Surrogate-model predictions (not simulated directly)

We ran ML-r²SCAN on Ba₂CuAl₇ (P-4m2) and found that its bulk over shear modulus is 1.66.

We ran ML-r²SCAN on Ca₅Au₂Zn (I4/mcm) and found that its bulk over shear modulus is 2.39.

When Bi₃ZrNbO₉ (P2₁) is calculated with ML-r²SCAN, the bulk over shear modulus is 1.32.

We ran ML-r²SCAN on SrNi₄P₃ (P4/mmm) and found that its bulk over shear modulus is 2.50.

We ran ML-r²SCAN on CaTi₃O₆ (Ia-3) and found that its bulk over shear modulus is 2.21.

When Pt₃Ga₂As (Cmcm) is calculated with ML-r²SCAN, the bulk over shear modulus is 3.81.

When Cs₂KCrF₆ (Fm-3m) is calculated with ML-r²SCAN, the bulk over shear modulus is 2.07.

We ran ML-r²SCAN on LaPt₈PbB₂ (P6/mmm) and found that its bulk over shear modulus is 3.53.

When V₄Ti₃ (Cm) is calculated with ML-r²SCAN, the bulk over shear modulus is 2.47.

We ran ML-r²SCAN on TbCuIn (P-62m) and found that its bulk over shear modulus is 1.97.

We ran ML-r²SCAN on La2Se4SnAs3 (P-3m1) and found that its bulk over shear modulus is 2.55.

When Tl₂S₃ (thallic sulfide) (C2/c) is calculated with ML-r²SCAN+rVV10, the bulk over shear modulus is 3.30.

We ran ML-r²SCAN+U on CaLa₂SnO₆ (P2₁/c) and found that its bulk over shear modulus is 2.08.

We ran ML-r²SCAN on Y₄AlSi₃ (Pmm2) and found that its bulk over shear modulus is 1.35.

When CrO3 (Pm-3m) is calculated with ML-r²SCAN, the bulk over shear modulus is 2.05.

We ran ML-r²SCAN+U on Sr2Gd3W4O18 (Cm) and found that its bulk over shear modulus is 2.06.

When NiPd₃Ta₈ (R-3) is calculated with ML-r²SCAN, the bulk over shear modulus is 2.81.

When Sc₂YO₃(PO₄) (P1) is calculated with ML-r²SCAN+U, the bulk over shear modulus is 2.50.

When SO₃ (sulphur trioxide) (C2/c) is calculated with ML-r²SCAN+rVV10, the bulk over shear modulus is 1.78.

We ran ML-r²SCAN on ScMn2Ag (P4/mmm) and found that its bulk over shear modulus is 1.96.

We ran ML-r²SCAN on VCoSi₂ (Ama2) and found that its bulk over shear modulus is 1.62.

When NbSSe (P2₁/m) is calculated with ML-r²SCAN+rVV10, the bulk over shear modulus is 1.63.

We ran ML-r²SCAN on La3Co7 (Cmmm) and found that its bulk over shear modulus is 3.26.

We ran ML-r²SCAN on Ni₂Ge₄Ir₃Rh (C2/m) and found that its bulk over shear modulus is 2.86.